Values estimated by a neural network for possibly hypothetical materials

Crystal & Symmetry & Theory & Bulk resistivity × electron mean free path [×10⁻¹⁶ Ω m²] \\
\hline
NpCu$_{3}$Mn$_{4}$O$_{12}$ & No. 140 & ML-r2SCAN+U & 45 \\
Sr$_{11}$Pd$_{3}$ & No. 71 & ML-r2SCAN & 42 \\
Sr$_{7}$YCu$_{8}$O$_{16}$ & No. 164 & ML-r2SCAN+U & 64 \\
CaPa$_{2}$F$_{11}$ & No. 72 & ML-r2SCAN & 239 \\
TmFe6P4 & P-6m2 & ML-r2SCAN & 41 \\
RhZnPd$_{4}$ & No. 140 & ML-r2SCAN & 11 \\
LaAg$_{3}$Si$_{2}$ & No. 74 & ML-r2SCAN & 23 \\
YFeCo$_{4}$Al$_{2}$ & No. 123 & ML-r2SCAN & 23 \\